Estimates, from a fitted model

# ML-estimated highest phonon frequency [THz]; ML-estimated bulk modulus K [gigapascals]; ML-estimated melting point [K]
ClAuO2 24.5 33.6 556
antimony pentafluoride 22.3 14.2 374
BaMg2WO6 25.5 126 1981
Nb3P 12.1 209 2211
iodine monofluoride 12.4 11.7 352
Ge0.09Fe0.91S 11.8 66 1330
GeTe0.8Se1.2O6 25.6 35.7 920
V2FeO5 26.9 102 1610
Sr2NiSO6 31.6 105 1650
Zn3B2N4 49.4 117 1396
Na2PtCo2 9.85 53 1078
Li2.85Na0.15Sb 12.1 27.2 1188
BaB5.85As0.15 33.8 144 2675
Sr2FeSeO6 22.9 145 1540
SrH2O2 118 31.8 1016
Na6MgBr8 6.17 19.5 868